Estimates, from a fitted model

For each compound: ML-estimated formation enthalpy per atom [eV/at.]; ML-estimated average volume per atom [Å³]
ThTiO₄ | -3.7 13.19
Ac3TeBr10Cl | -2.0 33.6
AgU2Se6 | -1.0 24.4
UAg₂O₄ | -2.0 14.49
InPo4 | -0.11 35.4
In₂.₉₇Th₀.₀₃Fe₅O₁₂ | -1.8 11.47
PuPd2 | -0.77 18.59
SrUMoO7 | -2.8 15.41
ThTe₁₃ | -0.24 34.4
UTeO6 | -2.2 14.81
Th₂MnO₃ | -3.1 15.31
AmNaTl2Cl6 | -1.8 29.0
Na₂ThN₂ [#147] | -0.9 16.43
PuAg3 [Cmcm] | -0.13 20.5
USn | -0.32 26.6
Pm₄Th₃O₁₂ | -4.0 15.02
KAcF4 | -4.0 17.28
MnO₆Pa₃ | -3.5 13.94
LiUO₃ | -3.2 12.62
ThTe₂ [#225] | -1.4 31.0
SrPuSnO5 | -2.9 14.13
U₂GeH₄O₁₀ | -2.2 12.77
AmAs | -1.5 25.6
U₃Ge | -0.25 21.1
GdPo | -1.4 31.4
GdAm₂BrO₄ | -3.4 17.22
K₂UMnO₆ | -2.6 13.67
PaF₅ | -3.9 15.37
ThS₃ | -1.8 23.3
ThSi₅ | -0.24 19.22
Th₂CdH₆SO₁₁ | -2.0 11.12
Th₂MnC₃ [#71] | -0.52 15.57